Estimates for ideal, clean interfaces

## corundum-type In₂O₃(01−12) with a Fe(110) overlayer
ML-estimated r2SCAN+rVV10 results
remark: this method failed a lab check: a work of adhesion's change between two substrates
ideal work of separation: 2.49 J/m2

## Hf₅Ge₃(0001) deposited on SrZn₂P₂(0001)
ML-estimated r2SCAN+rVV10 results
remark: this method failed a lab check: work of separation
ideal work of separation: 2.19 J/m2

## Ti₃Ge(110) deposited on HfSiS(001)
ML-estimated r2SCAN+rVV10 results
ideal work of separation: 1.81 J/m2

## Im-3m Mo(110) on F-43m ZnS(111)A
ML-estimated r2SCAN+rVV10 results
remark: this method failed a lab check: work of separation
ideal work of separation: 1.97 J/m2

## TmAu(100) deposited on SiC(110) [F-43m]
ML-estimated r2SCAN+rVV10 results
remark: this method failed a lab check: work of separation
ideal work of separation: 3.47 J/m2

## ScSe(100) deposited on NbPd₃(001)
ML-estimated r2SCAN+rVV10 results
ideal work of separation: 2.61 J/m2

## Li(110) deposited on LaCu₂(0001)
ML-estimated r2SCAN+rVV10 results
ideal work of separation: 1.85 J/m2

## I4/mcm Ba3SiO5(112) on R-3m RbNdO2(0001)
ML-estimated r2SCAN+rVV10 results
ideal work of separation: 0.81 J/m2